Estimated by a model fitted to DFT

crystal  method  remark  result
Pbcn FeAl3Si2(110) on Pm-3m VTc(110)  ML-predicted r2SCAN+rVV10  -  interface separation energy 3.8 J/m2
Sr(111) bonded to TiC(110)  ML-predicted r2SCAN+rVV10  this method has passed no lab check, and failed one on pairs that react  work of interfacial separation per unit area 2.4 J/m2